Machine-learning estimates, not calculations

Formula; Symmetry; System; Method; Remark; Result
baddeleyite (ZrO₂); -; defect pair of the cobalt interstitial and a zirconium vacancy defect (Coᵢ–Vac(Zr)); estimated HSE06 hybrid DFT; shallow levels aren't counted; transition level above valence band (-1/-2) 2.23 eV
monoclinic HfO₂; P2₁/c; defect pair of the lithium interstitial and an oxygen vacancy defect (Liᵢ–Vac(O)); ML-HSE06 hybrid DFT; -; binding energy (positive if they attract) (Fermi level at mid-gap) -0.17 eV
beta-Si₃N₄; -; nitrogen divacancy (Vac(N)–Vac(N)); surrogate HSE06 hybrid DFT; shallow levels aren't counted; transition level above valence band (-3/-4) 5.7 eV
beta-Ga₂O₃; -; defect pair of the fluorine interstitial and an indium-for-gallium substitution (Fᵢ–In(Ga)); ML-HSE06 hybrid DFT; -; binding energy (positive if they attract) (In_Ga(0) + F_i(+1) → In_Ga–F_i(+1)) 0.04 eV